Neural-network predictions for real and hypothetical materials (not calculations)

Ti$_{4}$Nb$_{3}$Bi (P-6m2, No. 187) by ML-r²SCAN -> E$_{f}$ -0.01 eV/atom
NiAgPt (C2/m, No. 12) by ML-r²SCAN -> bulk elastic modulus 172 GPa
yttrium nickelate (Pnma, No. 62) by ML-r²SCAN -> shear modulus 85 GPa
Cs$_{2}$Na$_{6}$PoTe$_{3}$ (R3, No. 146) by ML-r²SCAN -> static relative permittivity 8.8
P6/mmm YSi2(11-20) on P63/mmc Mg(10-10) by ML-r2SCAN+rVV10 (remark: this method failed a lab check) -> work of separation (WoS) 1.27 J/m²
Ba$_{2}$YTaS$_{6}$ (R-3m, No. 166), (10-10) face by ML-r2SCAN+rVV10 -> ionization energy 4.99 eV
a-Te$_{62}$Ga$_{26}$Sb$_{8}$S$_{4}$ by an ML model of a learned potential -> mass density ρ$_{m}$ 5.37 g/cm3
Sr2ZnAs2 (Cmc21), (130) surface by ML-r2SCAN+rVV10 -> ionization energy 3.28 eV
SrAsO$_{2}$N (I4/mcm, No. 140) by ML-r²SCAN -> valence-band hole effective mass 1.34 m₀
Mg$_{6}$TiO$_{8}$ (Fm-3m, No. 225), pair of Mg_Ti and Ti_Mg antisite defects, charge: 0 by ML-r²SCAN -> defect formation energy E$_{form}$ of a closely spaced antisite pair 1.55 eV
BaPt$_{3}$GeSi (Cmcm, No. 63) by ML-r²SCAN -> shear modulus 32.0 GPa
Ca2PbZrO6 (R3), neutral O vacancy, O-rich by ML-r²SCAN -> defect formation enthalpy ΔH$_{f}$ 2.67 eV
Ag2NiF4 (Cmmm) by ML-r²SCAN -> shear modulus 12.7 GPa
Sr$_{4}$Pt$_{3}$ (R-3m, No. 166) by ML-r2SCAN+D4 -> bulk elastic modulus 44.6 GPa
Li$_{6}$MgTe$_{4}$ (P4$_{2}$/nmc, No. 137), point defect $\mathrm{Ho_{Mg}}$ by ML-r2SCAN with HSE06 band edges (remark: further charges may be stable; 4f levels left out) -> charge-state transition level (+1/0) referenced to the VBM 2.68 eV
stack with a mixed oxide of tantalum (50%) and vanadium (50%) between amorphous SiO$_{2}$ and amorphous HfO$_{2}$ by ML-r²SCAN (remark: a learned potential made the glass; this method failed a lab check; the HfO2 is largely crystalline) -> change in threshold voltage -0.288 V